Values estimated by a neural network for known or invented materials (not simulated directly)

With ML-DFT-r2SCAN, we obtain for Ba1 H1 Sb1 Zn1 in #129 an electronic permittivity by r2SCAN of 10.4. With ML-DFT-r2SCAN, we obtain for Br3 Ir1 K1 in #194 a predicted band gap of 0.67 eV. Calculations on In0.75Ga0.25P/GaAs0.8125P0.1875 on GaAs(110) with ML-HSE06 + SOC (remark: this method failed a lab check) yield a hole barrier from the first layer into the second of -0.26 eV. With an ML model of the study of adsorption in HSE06+D4 (starting from r2SCAN's structures), we obtain for the (011) surface plane of Cs1 Se18 Zr16 in #25 an adsorption energy of S by HSE06+D4 of -3.06 eV.